Within ML-r2SCAN+rVV10 with HSE06 band edges, a film of RuSi(110) (P2$_{1}$3) on Th$_{2}$N$_{2}$Te(102) (I4/mmm) is found to have a hole barrier from the film into the substrate of 0.64 eV.

Within ML-r2SCAN+rVV10 with HSE06 band edges, a film of InSe(0001) (R3m) on PdP$_{2}$O$_{6}$(210) (Pmna) is found to have a hole barrier from the film into the substrate of 1.57 eV.

Within ML-r2SCAN+rVV10 with HSE06 band edges, a film of SrSe(100) (Fm$\bar{3}$m) on Ca$_{5}$P$_{3}$O$_{12}$F(11$\bar{2}$0) (P6$_{3}$/m) is found to have a hole barrier from the film into the substrate of 3.02 eV.

Within ML-r2SCAN+rVV10 with HSE06 band edges, a film of InGaO$_{3}$(0001) (P6$_{3}$/mmc) on AlN(0001)A (P6$_{3}$mc) is found to have a hole barrier from the film into the substrate of -0.81 eV.

R-3m KPrO2(0001) on P-3m1 Ge2Sb2Te5(0001) was studied in ML-r2SCAN+rVV10 with HSE06 band edges (remark: 4f levels left out), where its hole barrier from the film into the substrate equals -0.26 eV.

a film of LiCl(100) (Fm$\bar{3}$m) on CaCN$_{2}$(11$\bar{2}$0) (R$\bar{3}$m) was studied in ML-r2SCAN+rVV10 with HSE06 band edges, where its hole barrier from the film into the substrate equals -1.94 eV.

Within ML-r2SCAN+rVV10 with HSE06 band edges, a film of BiGaO$_{3}$(001) (Pcca) on InP(110) (F$\bar{4}$3m) is found to have a hole barrier from the film into the substrate of -1.56 eV.

Within ML-r2SCAN+rVV10 with HSE06 band edges, a film of CaS(100) (Fm$\bar{3}$m) on ZrGeTe$_{4}$(010) (Cmc2$_{1}$) is found to have a hole barrier from the film into the substrate of -0.89 eV.

a film of ZnSnP$_{2}$(110) (I$\bar{4}$2d) on Sc$_{2}$O$_{3}$(110) (Ia$\bar{3}$) was studied in ML-r2SCAN+rVV10 with HSE06 band edges, where its hole barrier from the film into the substrate equals 2.67 eV.

Pn-3m Cu2O(111) on P41212 SiO2(001) was studied in ML-r2SCAN+rVV10 with HSE06 band edges, where its hole barrier from the film into the substrate equals 3.45 eV.

a film of BaF$_{2}$(110) (Fm$\bar{3}$m) on BaSnO$_{3}$(100) (Pm$\bar{3}$m), coincidence cell 3 was studied in ML-r2SCAN+rVV10 with HSE06 band edges, where its hole barrier from the film into the substrate equals -2.63 eV.

Pnma GdGaO3(001) on F-43m SiGe(110) was studied in ML-r2SCAN+rVV10 with HSE06 band edges (remark: 4f levels left out), where its hole barrier from the film into the substrate equals -4.16 eV.